Learned estimates of DFT results (not simulated directly):

Within ML-DFT (r2SCAN), a (101)-oriented surface of ordered Zr4.5Ti0.5In (P4/mmm, #123) is found to have a vacuum work function of 3.7 eV.
ordered KNa1.5Li0.5BS3 (Pmmn, #59) was studied in ML-hybrid DFT (HSE06), where its high-frequency dielectric constant equals 3.3.
MnGa2Ti3 (Cmmm, #65) was studied in ML-DFT (r2SCAN), where its ω_p equals 2.8 eV.
HfGe12B6 (R-3m, #166) was studied in ML-DFT (r2SCAN), where its E_form equals 0.1 eV atom⁻¹.
Within ML-DFT (r2SCAN), the crystalline CuIr/amorphous Al2O3 interface (remark: a learned potential made the glass; this method failed a lab check) is found to have an effective gate work function φ_m,eff of 5.1 eV.
Si0.64Ca0.18Y0.18O0.517N0.809 glass was studied in ML-r2SCAN+rVV10 (remark: a learned potential made the glass), where its ρ equals 3.4 g/cm³.
Within ML-r2SCAN with HSE06 band edges, Cl_O in Cu2Sr4O7 (P21/c, #14) (remark: further charges may be stable) is found to have a (0/1+) level relative to the valence band maximum of 1.3 eV.
A (110)-oriented surface of Au8Ta4Sr (I4/mmm, #139) was studied in ML-RPBE, where its adsorption energy of OH calculated with the RPBE functional equals -1.3 eV.
Within ML-r2SCAN+rVV10 with HSE06 band edges, Pnma Ni3B(010) on P-3m1 MgO2H2(0001) (remark: this method failed a lab check) is found to have an electron barrier height of 2.4 eV.
Within ML-DFT (r2SCAN), Nb and In on each other's sites in InNbO4 (P2/c) (charge: 0) is found to have a total energy change on exchanging the positions of two nearby atoms of 1.4 eV.
Within ML-DFT (r2SCAN), Ga3La2 (P-1, #2) is found to have an estimated band gap of 0.0 eV.
Within ML-DFT (r2SCAN), Li2SiSe3 (Cmc21, #36) is found to have a r2SCAN high-frequency relative permittivity of 4.7.
Within ML-DFT (r2SCAN), neutral V_Pd in PtPdS2 (Cmcm, #63) (Pd-rich conditions) is found to have a formation energy of 1.6 eV.
A (0001)-oriented surface of AlAuMg (P-62m, #189) was studied in ML-DFT (r2SCAN), where its surface energy γ equals 1.0 J/m2.
CrNaCs2H6 (Fm-3m, #225) was studied in ML-hybrid DFT (HSE06), where its estimated band gap equals 4.6 eV.
Within ML-DFT (r2SCAN), Ga2CoSn (Cmcm, #63) is found to have a G-modulus of 46 GPa.
NiZnGa (Amm2) was studied in ML-DFT (r2SCAN), where its G-modulus equals 61 GPa.
DyLaO2Cl2 (P4/nmm, #129) was studied in ML-DFT (r2SCAN), where its G-modulus equals 39 GPa.
single-layer MoSSe (S side down) supported on Mo(110) was studied in ML-r2SCAN+rVV10, where its W_ad (unrelaxed) equals 2.0 J/m2.
Within ML-DFT (r2SCAN), SnTiGa2 (I4/mmm, #139) is found to have a K_0 of 95 GPa.
(TiO2)0.848(PbO)0.105(Nb2O5)0.047 glass was studied in ML-r2SCAN+rVV10 (remark: a learned potential made the glass), where its ρ equals 4.6 g/cm³.
Within an ML model of the study of a defect (r2SCAN+rVV10, against HSE06's band edges), interstitial Bi in MgCdGe2As4 (I-4) (remark: further charges may be stable) is found to have a defect formation energy for a midgap Fermi level, minimized over the allowed atomic chemical potentials of 2.8 eV.
Si70N30 glass (ρ = 2.854 g/cm³) was studied in ML-r2SCAN+rVV10 (remark: a learned potential made the glass), where its Young modulus equals 182 GPa.
Rh3HoSi2 (P6/mmm, #191) was studied in ML-DFT (r2SCAN), where its K_0 equals 196 GPa.